Crystal, Space group, Functional, r²SCAN orientation-averaged coefficient of linear thermal expansion at 300 K [10⁻⁶/K]
MnPdZn2, Immm, "ML-r²SCAN, quasi-harmonic to first order", 16